These calculated values have been blurred a little, so none is exact

[approximate HSE06] w-AlN, Y_Al-Y_Al pair: CBM-referenced depth of ε(0/-1) = 0.08 eV
[approximate HSE06] BN, vacancy-mediated F_N (V_N partner) with charge +3, hexagonal (remark: r2SCAN's barrier changed by -0.39 eV from the smaller supercell to the larger, so it may not be converged in the cell's size; The guest and the vacancy have formal charges of one sign, so they may repel, and be kept together only by the definition; At the highest saddle the closed shell isn't the lowest electronic state): energy barrier for diffusion (excluding formation) (in all three dimensions) = 4.97 eV
[approximate HSE06] wurtzite BeO in P63mc, B substituting for Be immediately neighbouring F occupying one O site (remark: B_Be–F_O can rearrange into a lower defect): transition level for -1/-2 relative to the VBM = 7.63 eV
[approximate HSE06] α-Al2O3, Zn_Al-V_O pair: E(+1/0) − E_VBM = 3.62 eV